tetragonal NbCo2Zn (P4/mmm) / ML-r2SCAN meta-GGA / bare plasma frequency ω_pl 3.45 eV
La2ZnSnO6 (R-3) / ML-r2SCAN meta-GGA / CBM effective mass 0.51 m0
TiS2/1L-WSe2 / ML-r2SCAN+rVV10 with HSE06 band edges (remark: this method failed a lab check) / electron Schottky barrier 1.91 eV
tetragonal Ti9Ni4PdO16 (P-4) / ML-r2SCAN meta-GGA (remark: without LO-TO splitting) / maximum zone-center phonon frequency (no LO-TO splitting) 658 1/cm
Gd3Si5/BeTe(001) interface / ML-r2SCAN meta-GGA / specific interfacial energy -0.08 J/m2
trigonal ZrS2 (zirconium disulfide) (P-3m1), Nb_{Zr} / ML-r2SCAN+rVV10 with HSE06 band edges (remark: further charges may be stable) / transition level ε(+/0) measured from the VBM 1.04 eV
Pb4Ti3VO12 (P1), at 300 K / ML-r2SCAN meta-GGA / lattice thermal conductivity without isotope scattering 2.38 W m⁻¹ K⁻¹
tetragonal ordered Mg0.6Zn0.4O (I-4m2) / ML-r2SCAN+rVV10 / predicted energy gap 2.46 eV